Estimates for ideal, clean interfaces

Calculations on Immm V3B4(001) on Fm-3m TiC(100) with ML-r²SCAN+rVV10 yield an interface separation energy of 6.02 J/m2. Calculations on NiAl(110) bonded to TiO$_2$(001) (anatase structure) with ML-r²SCAN+rVV10 (remark: this method failed a lab check: a work of adhesion's change between two substrates) yield a work of interfacial separation per unit area of 1.2 J/m2.